| Crystal | Space group | System | Method | Remark | Result |
|---|---|---|---|---|---|
| Zn4N2ClF | I-42m | (001) surface, from the bulk band edges | ML-r2SCAN+rVV10 | - | ionisation energy 6.3 eV |
| Bi (0001) coating on rock salt-type LiCl (001) | - | - | ML-r2SCAN+rVV10 with HSE06 band edges | - | electron Schottky barrier 4.0 eV |
| Bi4MgBaO8 | I-42m | - | ML-r2SCAN meta-GGA | without LO-TO splitting | ω_max(Γ) 625 1/cm |
| Rh4Al | I4/m | - | ML-r2SCAN meta-GGA | - | bulk modulus K 245 GPa |